Neural-network predictions for real and hypothetical materials.

When trigonal La2H2F3NO [P3m1, #156] is calculated with ML-r²SCAN+rVV10, the electron mass (along c) is 4.0 m_e.